According to ML-HSE06 + SOC, the AlAs/GaAs$_{1-x}$Sb$_x$ (x = 0.6875) heterojunction (substrate: InAs(001)) (remark: this method failed a lab check) has a barrier height for holes going from the first layer to the second layer of -0.78 eV.
At the ML-HSE06 + SOC level, In0.4375Al0.3125Ga0.25As/GaP0.3125Sb0.6875 on Ge(110) (remark: this method failed a lab check) shows a barrier height for holes going from the first layer to the second layer of -0.74 eV.
According to ML-HSE06 + SOC, the ZnS$_{1-x}$Se$_x$ (x = 0.5625)/InAs heterojunction (substrate: InP(110)) (remark: this method failed a lab check) has a barrier height for holes going from the first layer to the second layer of -1.05 eV.
At the ML-HSE06 + SOC level, the GaAs$_{1-x}$Sb$_x$ (x = 0.4375)/In$_{0.625}$Al$_{0.1875}$Ga$_{0.1875}$As$_{0.1875}$P$_{0.8125}$ heterojunction (substrate: In$_{0.75}$Al$_{0.25}$P(110)) (remark: this method failed a lab check) shows a barrier height for holes going from the first layer to the second layer of 0.89 eV.
At the ML-HSE06 + SOC level, the Hg$_{0.3125}$Zn$_{0.6875}$S$_{0.125}$Se$_{0.875}$/GaSb heterojunction (substrate: GaSb(001)) (remark: this method failed a lab check) shows a barrier height for holes going from the first layer to the second layer of -0.97 eV.
At the ML-HSE06 + SOC level, the AlAs$_{1-x}$Sb$_x$ (x = 0.6875)/InP heterojunction (substrate: In$_{0.1875}$Ga$_{0.8125}$Sb(001)) (remark: this method failed a lab check) shows a barrier height for holes going from the first layer to the second layer of 0.29 eV.
At the ML-HSE06 + SOC level, the GaAs/Al$_{0.1875}$Ga$_{0.8125}$As$_{0.625}$P$_{0.375}$ heterojunction (substrate: InP(001)) (remark: this method failed a lab check) shows a barrier height for holes going from the first layer to the second layer of 0.17 eV.
At the ML-HSE06 + SOC level, the Si$_{1-x}$Ge$_x$ (x = 0.125)/Si$_{1-x}$Ge$_x$ (x = 0.25) heterojunction (substrate: Si$_{0.1875}$Ge$_{0.8125}$(001)) (remark: this method failed a lab check) shows a barrier height for holes going from the first layer to the second layer of -0.05 eV.
According to ML-HSE06 + SOC, Hg0.125Cd0.875S0.25Se0.75/Al0.25Ga0.75Sb on ZnTe(001) (remark: this method failed a lab check) has a barrier height for holes going from the first layer to the second layer of -1.35 eV.
According to ML-HSE06 + SOC, the MgS$_{1-x}$Se$_x$ (x = 0.5)/GaP$_{1-x}$Sb$_x$ (x = 0.1875) heterojunction (substrate: InP(001)) (remark: this method failed a lab check) has a barrier height for holes going from the first layer to the second layer of -2.06 eV.
At the ML-HSE06 + SOC level, the Hg$_{0.4375}$Cd$_{0.5625}$S$_{0.375}$Se$_{0.625}$/In$_x$Al$_{1-x}$As (x = 0.8125) heterojunction (substrate: InP(001)) (remark: this method failed a lab check) shows a barrier height for holes going from the first layer to the second layer of -0.53 eV.
At the ML-HSE06 + SOC level, the In$_x$Al$_{1-x}$N (x = 0.25)/In$_x$Al$_{1-x}$N (x = 0.3125) heterojunction (substrate: AlN(0001)) (remark: this method failed a lab check) shows a barrier height for holes going from the first layer to the second layer of -0.19 eV.
At the ML-HSE06 + SOC level, the Al$_{0.125}$Ga$_{0.875}$As$_{0.875}$P$_{0.125}$/Al$_{0.0625}$Ga$_{0.9375}$As$_{0.8125}$P$_{0.1875}$ heterojunction (substrate: InAs(001)) (remark: this method failed a lab check) shows a barrier height for holes going from the first layer to the second layer of -0.02 eV.
At the ML-HSE06 + SOC level, Al0.6875Ga0.3125As0.125P0.875/GaP0.625Sb0.375 on Ge(001) (remark: this method failed a lab check) shows a barrier height for holes going from the first layer to the second layer of -0.90 eV.
At the ML-HSE06 + SOC level, the Zn$_x$Mg$_{1-x}$S (x = 0.0625)/GaAs heterojunction (substrate: Al$_{0.4375}$Ga$_{0.5625}$As(001)) (remark: this method failed a lab check) shows a barrier height for holes going from the first layer to the second layer of -2.37 eV.
At the ML-HSE06 + SOC level, Cd0.8125Mg0.1875S0.0625Te0.9375/Hg0.5Cd0.5Te on CdSe0.375Te0.625(110) (remark: this method failed a lab check) shows a barrier height for holes going from the first layer to the second layer of -0.46 eV.
At the ML-HSE06 + SOC level, the In$_x$Ga$_{1-x}$N (x = 0.25)/In$_x$Ga$_{1-x}$N (x = 0.0625) heterojunction (substrate: GaN(0001)) (remark: this method failed a lab check) shows a barrier height for holes going from the first layer to the second layer of 0.22 eV.
At the ML-HSE06 + SOC level, In0.3125Al0.6875N/Al0.125Ga0.875N on AlN(0001) (remark: this method failed a lab check) shows a barrier height for holes going from the first layer to the second layer of 0.14 eV.
According to ML-HSE06 + SOC, the Al$_x$Ga$_{1-x}$P (x = 0.125)/AlAs$_{1-x}$P$_x$ (x = 0.5) heterojunction (substrate: Al$_{0.125}$Ga$_{0.875}$P(001)) (remark: this method failed a lab check) has a barrier height for holes going from the first layer to the second layer of 0.12 eV.
According to ML-HSE06 + SOC, the MgS/AlP heterojunction (substrate: Ge(001)) (remark: this method failed a lab check) has a barrier height for holes going from the first layer to the second layer of -1.81 eV.
According to ML-HSE06 + SOC, the In$_{0.3125}$Ga$_{0.6875}$As$_{0.8125}$Sb$_{0.1875}$/In$_{0.625}$Al$_{0.375}$As$_{0.75}$Sb$_{0.25}$ heterojunction (substrate: InP(001)) (remark: this method failed a lab check) has a barrier height for holes going from the first layer to the second layer of 0.01 eV.
At the ML-HSE06 + SOC level, the Si$_{1-x}$Ge$_x$ (x = 0.6875)/Si$_{0.40625}$Ge$_{0.53125}$Sn$_{0.0625}$ heterojunction (substrate: Ge(001)) (remark: this method failed a lab check) shows a barrier height for holes going from the first layer to the second layer of 0.03 eV.
According to ML-HSE06 + SOC, the GaAs$_{1-x}$Sb$_x$ (x = 0.5)/In$_{0.5}$Al$_{0.5}$As$_{0.9375}$Sb$_{0.0625}$ heterojunction (substrate: In$_{0.875}$Al$_{0.125}$As(001)) (remark: this method failed a lab check) has a barrier height for holes going from the first layer to the second layer of 0.54 eV.
At the ML-HSE06 + SOC level, ZnSe/Al0.875Ga0.125As0.75Sb0.25 on InP(110) (remark: this method failed a lab check) shows a barrier height for holes going from the first layer to the second layer of -0.83 eV.
At the ML-HSE06 + SOC level, the In$_x$Ga$_{1-x}$Sb (x = 0.25)/ZnTe heterojunction (substrate: ZnTe(001)) (remark: this method failed a lab check) shows a barrier height for holes going from the first layer to the second layer of 0.84 eV.
According to ML-HSE06 + SOC, the In$_{0.5}$Ga$_{0.5}$As$_{0.6875}$Sb$_{0.3125}$/Al$_x$Ga$_{1-x}$Sb (x = 0.75) heterojunction (substrate: GaSb(001)) (remark: this method failed a lab check) has a barrier height for holes going from the first layer to the second layer of 0.04 eV.
According to ML-HSE06 + SOC, the In$_x$Al$_{1-x}$As (x = 0.5625)/MgSe heterojunction (substrate: GaSb(110)) (remark: this method failed a lab check) has a barrier height for holes going from the first layer to the second layer of 1.71 eV.
At the ML-HSE06 + SOC level, the In$_x$Ga$_{1-x}$P (x = 0.3125)/AlSb heterojunction (substrate: In$_{0.125}$Al$_{0.875}$P(001)) (remark: this method failed a lab check) shows a barrier height for holes going from the first layer to the second layer of -1.22 eV.
At the ML-HSE06 + SOC level, the InP/ZnS$_{0.625}$Se$_{0.0625}$Te$_{0.3125}$ heterojunction (substrate: GaAs$_{0.25}$Sb$_{0.75}$(001)) (remark: this method failed a lab check) shows a barrier height for holes going from the first layer to the second layer of -0.08 eV.
At the ML-HSE06 + SOC level, the GaAs$_{1-x}$Sb$_x$ (x = 0.8125)/In$_{0.3125}$Al$_{0.25}$Ga$_{0.4375}$As$_{0.4375}$Sb$_{0.5625}$ heterojunction (substrate: GaSb(001)) (remark: this method failed a lab check) shows a barrier height for holes going from the first layer to the second layer of 0.26 eV.
At the ML-HSE06 + SOC level, the Al$_x$Ga$_{1-x}$N (x = 0.5)/Mg$_x$Zn$_{1-x}$O (x = 0.3125) heterojunction (substrate: AlN(0001)) (remark: this method failed a lab check) shows a barrier height for holes going from the first layer to the second layer of -0.24 eV.
At the ML-HSE06 + SOC level, the GaAs$_{1-x}$P$_x$ (x = 0.375)/AlAs heterojunction (substrate: GaAs(110)) (remark: this method failed a lab check) shows a barrier height for holes going from the first layer to the second layer of 0.46 eV.